Surrogate-model predictions

compound  functional  remark  W_sep [J/m2]
TiH₂ (101) [I4/mmm]/BaPd (111) [Cmcm]  ML-r2SCAN+rVV10  -  1.3
Ti₃Se₄ (10-10) [P6₃/m]/CuAl (11-2) [C2/m]  ML-r2SCAN+rVV10  -  1.5
NdPt₂ (111) [Fd-3m]/LiCoO₂ (0001) [R-3m]  ML-r2SCAN+rVV10  this method failed a lab check: work of separation  2.4
LiTl (110) [Pm-3m]/MgMoN₂ (0001) [P6₃/mmc]  ML-r2SCAN+rVV10  this method failed a lab check: work of separation  1.7
IrGe₄ (10-10) [P3₁21]/Li (110) [Im-3m]  ML-r2SCAN+rVV10  -  2.1
Fd-3m LaMg2(100) on P-3m1 HfS2(0001)  ML-r2SCAN+rVV10  this method failed a lab check: work of separation  1.3
C2/m In2Ge2O7(010) on P63/mmc BN(0001)  ML-r2SCAN+rVV10  -  0.4
Pm-3m BaSnO3(100) on P-4m2 InGaSb2(001) [zincblende (100)]  ML-r2SCAN+rVV10  -  1.2
Te (10-10) [P3₁21]/Al₂TiO₅ (010) [Cmcm]  ML-r2SCAN+rVV10  -  0.3
P6/mmm ScB2(11-20) on Fm-3m YB12(100)  ML-r2SCAN+rVV10  -  4.5
YPt₂ (111) [Fd-3m]/PrH₂ (111) [Fm-3m]  ML-r2SCAN+rVV10  -  2.5
NdGaO₃ (100) [Pnma]/ZrGeTe₄ (010) [Cmc2₁]  ML-r2SCAN+rVV10  -  0.5